Approximate values: calculated results with some random noise added.

For SrSnO3/K0.5Na0.5NbO3 on K0.5Na0.5NbO3(001) (remark: this method failed a lab check: barrier for electrons), the barrier height for electrons going from SrSnO3 to K0.5Na0.5NbO3 at the approximate dielectric-dependent hybrid with spin–orbit coupling level of theory is about -1.0 eV.
The table lists the approximate HSE06 with spin–orbit coupling barrier height for electrons going from Zn0.375Mg0.625Te to MgSe0.5625Te0.4375 for Zn0.375Mg0.625Te/MgSe0.5625Te0.4375 on MgSe0.5625Te0.4375(001) as -0.16 eV.
For the β-AlGa0.75In0.25O3/β-Ga1.75Al0.25O3 interface, strained to β-Al0.25Ga1.75O3 (001), the barrier height for electrons going from β-AlIn0.25Ga0.75O3 to β-Al0.25Ga1.75O3 at the approximate dielectric-dependent hybrid with spin–orbit coupling level of theory is about -0.3 eV.
As for the GaSb/Ga0.25Al0.75Sb interface, strained to GaSb (001), the barrier height for electrons going from GaSb to Al0.75Ga0.25Sb with approximate HSE06 with spin–orbit coupling comes out at about 0.2 eV.
For reference, the approximate HSE06 with spin–orbit coupling barrier height for electrons going from Zn0.5625Mg0.4375S0.6875Se0.3125 to ZnSe for the Zn0.5625Mg0.4375S0.6875Se0.3125/ZnSe interface, strained to ZnSe (001) is -0.36 eV.
At the approximate HSE06 with spin–orbit coupling level, the barrier height for electrons going from In0.5625Ga0.4375P to Al0.75Ga0.25As for the Ga0.4375In0.5625P/Ga0.25Al0.75As interface, strained to GaAs (001) is about 0.21 eV.
The approximate dielectric-dependent hybrid with spin–orbit coupling barrier height for electrons going from PbTiO3 to AgSbO3 for the PbTiO3/AgSbO3 interface, strained to AgSbO3 (001) (remark: this method failed a lab check: barrier for electrons) is about -2.00 eV.
If approximate HSE06 with spin–orbit coupling is used for the Al0.4375In0.5625As/In0.875Al0.125As0.4375P0.5625 interface, strained to AlAs0.4375Sb0.5625 (110), the resulting barrier height for electrons going from In0.5625Al0.4375As to In0.875Al0.125As0.4375P0.5625 is about 0.02 eV.
For a system consisting of the InAs/In0.1875Ga0.8125As0.1875Sb0.8125 interface, strained to GaP0.125Sb0.875 (001), the approximate HSE06 with spin–orbit coupling barrier height for electrons going from InAs to In0.1875Ga0.8125As0.1875Sb0.8125 is about 0.57 eV.
Density functional theory with approximate dielectric-dependent hybrid with spin–orbit coupling puts the barrier height for electrons going from YScO3 to BiGa0.5In0.5O3 for YScO3/BiGa0.5In0.5O3 on KTaO3(001) (remark: this method failed a lab check: barrier for electrons) at about -2.5 eV.
Entry for the Al0.4375In0.5625P/In0.4375Ga0.5625As0.125P0.875 interface, strained to GaAs (001): approximate HSE06 with spin–orbit coupling barrier height for electrons going from In0.5625Al0.4375P to In0.4375Ga0.5625As0.125P0.875 = about -0.1 eV.
